About these data: all values are estimated by a machine-learned model of the named method and are neither calculated nor measured. Some random noise has been added.

For the Ba-on-In substitution and one B atom in an interstitial position in adjacent positions in the bixbyite In2O3 lattice, the binding energy (separated minus paired, all defects neutral) expected from surrogate HSE06 is 3.7 eV.
Density functional theory with surrogate HSE06 puts the complex binding energy (sum of the two neutral formation energies minus that of the neutral pair) for Si at a site normally held by Te directly beside an interstitial Ta atom in zinc-blende ZnTe at 3.07 eV.
For the nearest-neighbour pair of Mn occupying one W site and an adsorbed F atom in monolayer WS2, the defect-pair binding energy (all species neutral, positive for attraction) expected from surrogate HSE06 is 1.5 eV.
If you need the defect-pair binding energy (all species neutral, positive for attraction) for the first-neighbour pair formed by an interstitial Ag atom and one Na atom in an interstitial position in bulk 2H-WSe2, surrogate HSE06 gives 0.81 eV.
Modelling the Ti interstitial captured by a vacant O site in HfO2 (P21/c) with surrogate HSE06, one finds that the binding energy (energy released when two neutral defects form a neutral pair) is 0.9 eV.
For the binding energy (neutral pair relative to its separate neutral parts, positive if bound) for Al substituting for Ge and a single Sc atom replacing Ge on neighbouring sites in GeO2 (P42/mnm), the surrogate HSE06 value is about 0.3 eV.
For the defect formed when the Mo monovacancy captures an extra F atom on the monolayer in monolayer MoSe2 (remark: all defects neutral), surrogate HSE06 gives the pair binding energy as 2.37 eV.
We report the surrogate HSE06 binding energy (drop in energy from two distant neutral defects to one neutral pair) for the first-neighbour pair formed by a vacant Hf site and one vanadium atom in place of a host Si atom in hafnon, HfSiO4 as 5.21 eV.
The surrogate HSE06 result for the binding energy (energy released when two neutral defects form a neutral pair) of a vacancy on the Sb sublattice paired with the Zn-on-Ga substitution at nearest-neighbour distance in zinc-blende GaSb is 0.74 eV.
For the 1NN complex of the Pt-on-Cu substitution with the H_i defect in Cu2O (Pn-3m), we find the surrogate HSE06 defect-pair binding energy (all species neutral, positive for attraction) to be 1.49 eV.
The short answer is that the surrogate HSE06 defect-pair binding energy for the nearest-neighbour pair of an interstitial Al atom and one Ge atom in place of a host Hf atom in Hf0.5Zr0.5O2 in hafnia's polar orthorhombic form, with Hf and Zr in alternate (001) planes (remark: all defects neutral) is 2.5 eV.
Using surrogate HSE06, we find that the defect-pair binding energy (all species neutral, positive for attraction) for the V_Sr defect next to B at a site normally held by Ti in SrTiO3 is -0.39 eV.
The short answer is that the surrogate HSE06 defect-defect binding energy for the B adatom trapped at a vacancy left by a missing Se atom in monolayer MoSe2 (remark: all defects neutral) is 3.4 eV.
For a single Al interstitial next to one Bi atom in place of a host La atom in LaAlO3 (R-3c), surrogate HSE06 gives the pairing energy (isolated neutral defects minus neutral pair, positive if bound) as 2.3 eV.
The surrogate HSE06 functional places the pair binding energy (neutral charge states, negative if unbound) for the Ti_i defect in the first coordination shell of substitutional Be on the Al site in Al2O3 (R-3c) at 8.07 eV.
